Surrogate-model predictions

With ML-estimated HSE, we obtain for a Co–Cu defect pair (Co_C–Cuᵢ) in 4H-silicon carbide (remark: shallow levels aren't counted) a trap level Et − Ev (+/2+) of 0.81 eV.